Surrogate-model predictions for materials that may not exist (not calculations).

Be4SeS3 (#215), S diffusing interstitially, path: the easiest
functional: ML-r2SCAN on a learned potential's paths
migration barrier: 0.45 eV

Na2Mn2CrS6 (C2/m), Na migration by the vacancy mechanism, path: the easiest
functional: ML-r2SCAN+rVV10 on a learned potential's paths
migration barrier: 0.57 eV

Nb2O5 (#148), Va(O) migration, ion charge: 2, path: the easiest
functional: ML-HSE06 on a learned potential's paths
migration barrier: 0.94 eV

Sr2Nb2S7 (#227), Sr diffusing interstitially, ion charge: 2, path: the easiest
functional: ML-r2SCAN on a learned potential's paths
migration barrier: 0.77 eV

Ni, Ni diffusing interstitially, path: the easiest
functional: ML-r2SCAN on a learned potential's paths
migration barrier: 0.13 eV

K2HfWO6 (#225), W diffusing interstitially, ion charge: 1, path: the easiest
functional: ML-HSE06 on a learned potential's paths
migration barrier: 1.70 eV

Ca2Pd2Al (#43), Pd diffusing interstitially, path: the easiest
functional: ML-r2SCAN on a learned potential's paths
migration barrier: 0.51 eV

Er17GaAs12Se4 (#187), Se diffusing interstitially, path: the easiest
functional: ML-r2SCAN+rVV10 on a learned potential's paths
migration barrier: 1.14 eV

CaAuCu (#62), Va(Cu) migration, path: the easiest
functional: ML-r2SCAN on a learned potential's paths
migration barrier: 0.88 eV

NiMnO3 (#148), Va(O) migration, ion charge: -2, path: the easiest
functional: ML-r2SCAN on a learned potential's paths
migration barrier: 1.29 eV

Cd8Te7S (#216), Va(Cd) migration, ion charge: 2, path: the easiest
functional: ML-r2SCAN+rVV10 on a learned potential's paths
migration barrier: 0.84 eV

Bi3O2Cr3 (I4/mmm), O migration by the vacancy mechanism, charge: -2, path: the easiest
functional: ML-r2SCAN+rVV10 on a learned potential's paths
migration barrier: 1.21 eV

BeB4S7 (#9), S diffusing interstitially, path: the easiest
functional: ML-HSE06 on a learned potential's paths
migration barrier: 0.43 eV

Ag2BeSiS4 (#7), Va(Ag) migration, ion charge: 1, path: the easiest
functional: ML-r2SCAN on a learned potential's paths
migration barrier: 0.45 eV

Sr2ZnUO6 (#225), Va(O) migration, ion charge: -2, path: the easiest
functional: ML-HSE06 on a learned potential's paths
migration barrier: 0.53 eV

Mg7ZnO8 (#123), Va(O) migration, ion charge: -2, path: the easiest
functional: ML-HSE06 on a learned potential's paths
migration barrier: 2.13 eV

Sr2O(OH)2 (#164), Va(O) migration, ion charge: 2, path: the easiest
functional: ML-r2SCAN on a learned potential's paths
migration barrier: 0.63 eV

PtO2 (#62), Va(O) migration, ion charge: -2, path: the easiest
functional: ML-HSE06 on a learned potential's paths
migration barrier: 2.00 eV

NaSr2Mg4Al2N7 (#4), Al diffusing interstitially, ion charge: 3, path: the easiest
functional: ML-HSE06 on a learned potential's paths
migration barrier: 1.18 eV

KLiWO4·H2O (#61), Va(K) migration, ion charge: 2, path: the easiest
functional: ML-HSE06 on a learned potential's paths
migration barrier: 0.74 eV

PdAl2O4 (#227), Va(O) migration, ion charge: -2, path: the easiest
functional: ML-r2SCAN on a learned potential's paths
migration barrier: 0.98 eV

SrIrO4 (#15), Va(Sr) migration, ion charge: 2, path: the easiest
functional: ML-HSE06 on a learned potential's paths
migration barrier: 0.88 eV

NiPd2 (Pnma), Pd migration by the vacancy mechanism, path: the easiest
functional: ML-r2SCAN on a learned potential's paths
migration barrier: 0.74 eV

Ca2O (#224), Ca diffusing interstitially, ion charge: 1, path: the easiest
functional: ML-r2SCAN on a learned potential's paths
migration barrier: 0.29 eV